Rough figures, taken from calculations and perturbed at random.

Approximate r²SCAN puts the lowest energy found relative to the nearest pair (charge 0, 4.34 Å apart) for the Zn-Si pair (Zn_Ga–Si_Ga) in β-gallium oxide (C2/m, monoclinic) at 0.34 eV.
Approximate r²SCAN puts the lowest energy found relative to the nearest pair (charge +3, 4.99 Å apart) for the vacancy-F pair (Va_O–F_O) in baddeleyite-type hafnium oxide at about -0.04 eV.
Entry for Al on Si's site next to N on O's site in Si2N2O (Cmc21): approximate r²SCAN lowest energy found relative to the nearest pair (charge -2, 3.34 Å apart) = about -1.03 eV.
The approximate r²SCAN value of the lowest energy found relative to the nearest pair (charge 0, 4.84 Å apart) for Be on Ga's site next to Te on As's site in CuAu-I ordered InGaAs2 (P-4m2, an ordered alloy) is about 0.2 eV.
The value we adopt for the approximate r²SCAN lowest energy found relative to the nearest pair (charge +2, 4.03 Å apart) of the Si-F pair (Si_In–F_O) in bixbyite indium oxide (Ia-3, cubic) is 0.8 eV.
Within approximate r²SCAN, the lowest energy found relative to the nearest pair (charge -1, 4.01 Å apart) for the In-C pair (In_Ge–C_Ge) in diamond-cubic germanium (Fd-3m, cubic) comes to about 0.61 eV.
Turning to the N-La pair (N_O–La_Zr) in monoclinic HZO (Pc, monoclinic, an ordered alloy), the approximate r²SCAN lowest energy found relative to the nearest pair (charge -2, 4.02 Å apart) amounts to about -0.42 eV.
Density functional theory with approximate r²SCAN puts the lowest energy found relative to the nearest pair (charge 0, 4.5 Å apart) for the B-B pair (B_Ga–B_Ga) in wurtzite gallium nitride (P63mc, hexagonal) at about 0.02 eV.
Going by approximate r²SCAN, the lowest energy found relative to the nearest pair (charge +2, 4.3 Å apart) for the F-F pair (F_O–F_O) in rutile germanium dioxide should be 0.00 eV.
For the vacancy-Si pair (Va_Ge–Si_Ge) in rutile germanium dioxide (remark: Si_Ge–v_Ge(-4) may not be converged; Si_Ge–v_Ge can rearrange into a lower defect), the approximate r²SCAN lowest energy found relative to the nearest pair (charge -4, 4.41 Å apart) is 0.30 eV.
Approximate r²SCAN predicts the lowest energy found relative to the nearest pair (charge +1, 3.87 Å apart) for the vacancy-Y pair (Va_O–Y_Ti) in anatase titanium dioxide (remark: Y_Ti–v_O(+1) is lower with its parts further apart) to be 0.33 eV.
The entry for the S-Hf pair (S_O–Hf_Ga) in β-gallium oxide records the approximate r²SCAN lowest energy found relative to the nearest pair (charge +1, 4.4 Å apart) as -0.43 eV.
If approximate r²SCAN is used for the Zn-S pair (Zn_Ga–S_As) in ZB gallium arsenide, the resulting lowest energy found relative to the nearest pair (charge 0, 4.7 Å apart) is 0.39 eV.
Property: lowest energy found relative to the nearest pair (charge -2, 4.42 Å apart); system: the Si-C pair (Si_Hf–C_O) in orthorhombic hafnium oxide (Pca21, orthorhombic); approximate r²SCAN value: 1.1 eV.
Note on the Si-Ga pair (Si_Al–Ga_Al) in α-alumina (R-3c, rhombohedral): lowest energy found relative to the nearest pair (charge +1, 3.85 Å apart) with approximate r²SCAN is 0.08 eV.
